La$_2$Ba$_2$Si$_2$O$_9$ (001) (P2$_1$/c), from the bulk band edges
functional: ML-r2SCAN
ionization potential: 4.78 eV

tetragonal CdSnP$_2$ (110)/tetragonal CuInS$_2$ (110) stack
functional: ML-r2SCAN+rVV10
remark: this method failed a lab check
work of separation: 1.43 J m-2